Predictions of a model fitted to DFT (not first-principles results).

| Formula | Space group | System | Method | Surface energy [J/m²] |
|---|---|---|---|---|
| In₃W₅Mn₂(215) surface | P4/mmm, tetragonal | - | ML-r2SCAN meta-GGA | 1.57 |
| K3Nb3O6(BO3)2 | P-62m | (10-10) surface | ML-r2SCAN meta-GGA | 1.02 |
| Ba₆YSnPbO(103̄) surface | P2, monoclinic | - | ML-r2SCAN meta-GGA | 0.43 |
| CdSnAsP(013) surface | I2₁2₁2₁, orthorhombic | - | ML-r2SCAN+rVV10 | 0.78 |